Rough figures, taken from calculations and perturbed at random

approximate HSE06 hybrid DFT gives Sr on Hf's site next to Ti on Hf's site in HfO2 (Pca21) (remark: the host may rearrange around Sr_Hf–Ti_Hf(0)) a complex binding energy (($\mathrm{Sr_{Hf}}$-$\mathrm{Ti_{Hf}}$)[0] from $\mathrm{Sr_{Hf}}$[0] + $\mathrm{Ti_{Hf}}$[0], positive = bound) of 0.57 eV. approximate HSE06 hybrid DFT predicts that the ($\mathrm{Ta_{Hf}}$–$\mathrm{Si_{Hf}}$) defect complex in ordered Hf$_{0.5}$Zr$_{0.5}$O$_2$ (Pc) (long-range-ordered alloy) (remark: some electrons of Si_Hf–Ta_Hf(-2) may be the host's own; some electrons of Si_Hf(-2) may be the host's own) has a complex binding energy (($\mathrm{Si_{Hf}}$-$\mathrm{Ta_{Hf}}$)[2-] from $\mathrm{Si_{Hf}}$[2-] + $\mathrm{Ta_{Hf}}$[0], positive = bound) of -0.25 eV. approximate HSE06 hybrid DFT gives the ($\mathrm{Be_{Si}}$–$\mathrm{As_{Si}}$) defect complex in 4H-carborundum (P6$_3$mc) a (0/1-) charge transition level above the VBM of 0.75 eV. approximate HSE06 hybrid DFT predicts that P on N's site next to Si on Ga's site in wurtzite GaN (P63mc) has a complex binding energy (Fermi level in the middle of the gap, positive = bound) of 0.12 eV. approximate HSE06 hybrid DFT gives the ($\mathrm{In_{Ga}}$–$\mathrm{Ga_{As}}$) defect complex in zinc-blende gallium monoarsenide a complex binding energy (($\mathrm{Ga_{As}}$-$\mathrm{In_{Ga}}$)[1+] from $\mathrm{Ga_{As}}$[1+] + $\mathrm{In_{Ga}}$[0], positive = bound) of 0.4 eV. approximate HSE06 hybrid DFT predicts that Ga on Al's site next to La on Al's site in alpha-Al2O3 (R-3c) (remark: some electrons of Ga_Al(-2) may be the host's own) has a complex binding energy (($\mathrm{Ga_{Al}}$-$\mathrm{La_{Al}}$)[2-] from $\mathrm{Ga_{Al}}$[2-] + $\mathrm{La_{Al}}$[0], positive = bound) of 0.29 eV. approximate HSE06 hybrid DFT gives the ($\mathrm{Pt_{Si}}$–$\mathrm{Bi_{Si}}$) defect complex in c-elemental silicon a (1+/0) charge transition level below the CBM of 0.84 eV. approximate r2SCAN meta-GGA gives the Be–vacancy pair moving on the B sublattice in zinc-blende boron nitride (4- charge state) (remark: The guest and the vacancy have formal charges of one sign, so they may repel, and be kept together only by the definition) a barrier to long-range migration in three dimensions of 2.56 eV. approximate HSE06 hybrid DFT predicts that the ($\mathrm{Si_{Al}}$–$\mathrm{B_{Al}}$) defect complex in wurtzite aluminium nitride has a complex binding energy (Fermi level at the conduction band minimum, positive = bound) of 1.18 eV. approximate HSE06 hybrid DFT gives Li on Ga's site next to interstitial Li in beta-Ga2O3 (C2/m) a complex binding energy (($\mathrm{Li_{Ga}}$-$\mathrm{Li_{i}}$)[1+] from $\mathrm{Li_{Ga}}$[0] + $\mathrm{Li_{i}}$[1+], positive = bound) of 0.76 eV. approximate HSE06 hybrid DFT gives the ($\mathrm{V_{Si}}$–$\mathrm{Ge_{Si}}$) defect complex in quartz (silicon(IV) oxide) (P3$_2$21) (remark: Ge_Si–v_Si(-2) can rearrange into a lower defect; Ge_Si–v_Si(-2) may not be converged; Ge_Si–v_Si(-4) has rearranged away from the named sites; Ge_Si–v_Si(-4) may not be converged; Ge_Si–v_Si can rearrange into a lower defect) a (2-/4-) charge transition level above the VBM of 5.15 eV. approximate HSE06 hybrid DFT gives the ($\mathrm{V_{O}}$–$\mathrm{F_{O}}$) defect complex in sinoite (disilicon dinitride oxide) a complex binding energy (($\mathrm{F_{O}}$-$\mathrm{V_{O}}$)[1+] from $\mathrm{F_{O}}$[1+] + $\mathrm{V_{O}}$[0], positive = bound) of 0 eV. approximate HSE06 hybrid DFT predicts that Mg hopping between interstitial positions in α-quartz germanium(IV) oxide (2+ charge state) has a migration barrier along [0 0 1] of 0.52 eV. approximate HSE06 hybrid DFT gives the ($\mathrm{Ta_{Zr}}$–$\mathrm{Hf_{Zr}}$) defect complex in monoclinic zirconium(IV) oxide a (1+/0) charge transition level above the VBM of 4.57 eV. approximate HSE06 hybrid DFT predicts that La on Zr's site next to Y on Zr's site in ZrSiO4 (I41/amd) has a (1-/2-) charge transition level above the VBM of 1.2 eV. approximate r2SCAN meta-GGA gives H hopping between interstitial positions in cuprite red copper oxide (1- charge state) (remark: The lowest form's or the saddle's largest moves, in the smaller cell and then in HSE06, add up to over 0.8 Å, so HSE06's value is less sure) a barrier to long-range migration in three dimensions of 0.15 eV. approximate HSE06 hybrid DFT gives a $\mathrm{V_{Se}}$ center in zinc-blende ZnSe (F$\bar{4}$3m) a (2+/0) charge transition level above the VBM of 1.61 eV. approximate HSE06 hybrid DFT gives the ($\mathrm{Ta_{Sn}}$–$\mathrm{N_{O}}$) defect complex in tetragonal rutile tin(IV) oxide a complex binding energy (Fermi level in the middle of the gap, positive = bound) of -0.26 eV.